Properties predicted by machine learning for known or invented materials (not calculations).

When hydrogen in an interstitial position in BiO(NO3) in Ibca is calculated with ML-r2SCAN with HSE06 band edges (remark: further charges may be stable), the charge-state transition level (1+/0) referenced to the VBM is 2.69 eV.
We ran ML-r2SCAN+rVV10 on Tl6CoRu3O11 in R-3m (at 300 K) and found that its isotope-pure lattice thermal conductivity (LTC) is 1.09 W m⁻¹ K⁻¹.
We ran ML-r2SCAN+rVV10 on the C2H8N2O3Pt(111) surface in P212121 (from the bulk band edges) and found that its ionisation energy is 5.53 eV.
We ran ML-r²SCAN on a neutral Al vacancy in PtRhAl4 in Cmcm (Al-rich) and found that its energy of formation is 1.75 eV.